Estimated by a model fitted to DFT

The nearest-neighbour pair of Li substituting for Si and a single H interstitial in 4H-SiC was studied in ML-predicted HSE06, where its fixed-charge binding energy (q = -1) equals 2.97 eV.
Nb on Si's site next to interstitial H in β-Si3N4 was studied in ML-HSE06, where its association energy for Nb_Si(+1) + H_i(-1) → Nb_Si–H_i(0) equals 2.07 eV.
Within ML-predicted HSE06, an interstitial Be atom immediately neighbouring an extra H atom between lattice sites in diamond is found to have an energy released by the reaction Be_i(0) + H_i(0) → Be_i–H_i(0) of 2.39 eV.
Within ML-estimated HSE06, Ca on the Ga sublattice and the N-on-Ga substitution on neighbouring sites in wurtzite GaN is found to have a binding energy for Ca_Ga(-1) + N_Ga(0) → Ca_Ga–N_Ga(-1) of 0.85 eV.
Within estimated HSE06, interstitial Cl next to Sn on the Ga sublattice in 3C-GaP is found to have a binding energy (positive if they attract) (Sn_Ga(+1) + Cl_i(-1) → Sn_Ga–Cl_i(0)) of 0.5 eV.
An O atom at an interstitial site beside Sn at an Al site in alpha-Al2O3 (space group R-3c) was studied in ML-HSE06, where its binding energy (Fermi level at mid-gap) equals 0.93 eV.
Within ML-HSE06, B on Si's site next to interstitial N in α-quartz SiO2 is found to have a pair binding energy for a Fermi level at the conduction band's bottom of -1.04 eV.
Within surrogate HSE, Pd on Si's site next to interstitial vanadium (V, which isn't a vacancy) in diamond cubic Si (space group Fd-3m) is found to have a pair binding energy (neutral defects, energy cost of separating the pair) of 1.6 eV.
Al on Ge's site next to interstitial Be in α-Ge was studied in estimated HSE06, where its binding energy with pair and constituents neutral equals 0.89 eV.
Interstitial F next to interstitial N in HfSiO4 (space group I41/amd) was studied in ML-predicted HSE06, where its reaction energy gain for F_i(0) + N_i(+2) → F_i–N_i(+2) equals 2.02 eV.
Within ML-predicted HSE06, one Zn atom in place of a host Ga atom next to the Ag_Ga substitutional defect in β-Ga2O3 is found to have a complex binding energy, Ag_Ga(0) + Zn_Ga(-1) → Ag_Ga–Zn_Ga(-1) of 0.27 eV.
Within ML-HSE06, a Br_O substitution next to a tungsten atom occupying a hafnium site in HfO2 (space group Pca21) is found to have a fixed-charge binding energy (q = +3) of 0.05 eV.
Within ML-estimated HSE06, P at a site normally held by O and Ga occupying one Zn site side by side in zincite (ZnO) is found to have a Fermi-level-dependent binding energy at the valence band's top of -1.15 eV.
Within ML-predicted HSE06, Sr on the Mo sublattice immediately neighbouring the Al-on-Mo substitution in 2H-MoS2 is found to have a binding energy (positive if they attract) (Al_Mo(-2) + Sr_Mo(-1) → Al_Mo–Sr_Mo(-3)) of 0.55 eV.
Within surrogate HSE06, a complex of a vacant Ge site and the Be-on-Ge substitution at nearest-neighbour separation in quartz-type GeO2 is found to have a binding energy (positive if they attract) (Be_Ge(-2) + v_Ge(-2) → Be_Ge–v_Ge(-4)) of -1.28 eV.
Within estimated HSE06, silicon in place of one boron atom beside a N_B substitution in h-BN is found to have an energy gain upon N_B(0) + Si_B(0) → N_B–Si_B(0) of 1.08 eV.